Estimates, from a fitted model

Be₂La₃K₉F₂₂ / ML-estimated elastic constant c44 / 16.9 GPa
Slide 4: trigonal MnN₁.₉Si₀.₁H₂ [P3̄m1, #164] at a glance
ML-estimated lattice constant c: 10.1 Å
The ML-estimated band gap energy of LiInSi0.85Ge0.15O4 is 4.61 eV (room temperature).
# ML-estimated fundamental band gap of Be1.9Cd0.1SiO4 (R-3): 7.6 eV